ML-r2SCAN+rVV10 predicts that NdZn(110) [Pm-3m] grown on AlAs(110) [F-43m] (remark: this method failed a lab check) has an interfacial work of separation of 1.88 J/m2.
ML-r2SCAN+rVV10 predicts that P4/mmm FeNi(100) on Immm Nb3B4(011), fit 3 (remark: this method failed a lab check) has an interfacial work of separation of 4.86 J/m2.
ML-r2SCAN+rVV10 predicts that Mg2NF(001) [I4_1/amd] grown on Ag(111) [Fm-3m], fit 2 (remark: this method failed a lab check) has an interfacial work of separation of 1.03 J/m2.
ML-r2SCAN+rVV10 gives Pm-3m HoHg(111) on Cm AlGa3N4(010) [wurtzite (11-20)] (remark: this method failed a lab check) an interfacial work of separation of 2.32 J/m2.
ML-r2SCAN+rVV10 predicts that I-42d AgGaSe2(101) on P63/mcm Zr5Ge3(0001) (remark: this method failed a lab check) has an interfacial work of separation of 2.63 J/m2.
ML-r2SCAN+rVV10 predicts that P63/mmc PtSn(10-10) on P6322 Ni3N(11-21), fit 4 (remark: this method failed a lab check) has an interfacial work of separation of 2.52 J/m2.
ML-r2SCAN+rVV10 gives Bi2Se3(0001) [R-3m] grown on Ga2AsP(100) [P-4m2] [zincblende (110)], fit 3 (remark: this method failed a lab check) an interfacial work of separation of 0.29 J/m2.
ML-r2SCAN+rVV10 gives Cu2ZnSnSe4(100) [I-4] grown on CaS(100) [Fm-3m] (remark: this method failed a lab check) an interfacial work of separation of 0.27 J/m2.
ML-r2SCAN+rVV10 predicts that Mg2GeO4(110) [Fd-3m] grown on GeTe(11-20) [R3m] (remark: this method failed a lab check) has an interfacial work of separation of 1.23 J/m2.
ML-r2SCAN+rVV10 predicts that Na(100) [Im-3m] grown on NdS2(100) [P2_1/c] (remark: this method failed a lab check) has an interfacial work of separation of 0.76 J/m2.
ML-r2SCAN+rVV10 gives ThIr5(10-10) [P6/mmm] grown on MgO(100) [Fm-3m] (remark: this method failed a lab check) an interfacial work of separation of 1.19 J/m2.
ML-r2SCAN+rVV10 predicts that Fm-3m Co2FeAl(100) on I4/m Ba2CaWO6(001) (remark: this method failed a lab check) has an interfacial work of separation of 2.11 J/m2.
ML-r2SCAN+rVV10 gives CaF2(111) [Fm-3m] grown on ZnSnP2(110) [I-42d] (remark: this method failed a lab check) an interfacial work of separation of 0.54 J/m2.
ML-r2SCAN+rVV10 predicts that I4/mmm Ba4Sb2O(001) on Fm-3m GeTe(111) (remark: this method failed a lab check) has an interfacial work of separation of 0.75 J/m2.
ML-r2SCAN+rVV10 gives CdSe(110) [F-43m] grown on FeAs2(010) [Pnnm] (remark: this method failed a lab check) an interfacial work of separation of 0.70 J/m2.
ML-r2SCAN+rVV10 gives I4/mcm W2B(001) on Pbcm PbO(100) (remark: this method failed a lab check) an interfacial work of separation of 1.29 J/m2.